Estimates for ideal, clean interfaces

| Formula | Functional | Remark | Work of separation W_sep [J m⁻²] |
|---|---|---|---|
| TaGe₂(0001) (P6₂22)/BN(100) (F-43m) interface | ML-predicted r²SCAN+rVV10 | this method failed a lab check: work of separation | 2.13 |
| Mo₅Si₃(110) (I4/mcm)/YPt₃(110) (Pm-3m) interface | ML-predicted r²SCAN+rVV10 | - | 4.47 |